According to ML-DFT-r2SCAN, SrScRhO4 [Imma, no. 74] has a static dielectric constant of 13.0.
At the ML-r²SCAN+rVV10 with HSE06 band edges level, a Sc(0001) contact to 1L-ZrSe3 (remark: this method failed a lab check) shows an electron barrier of 0.04 eV.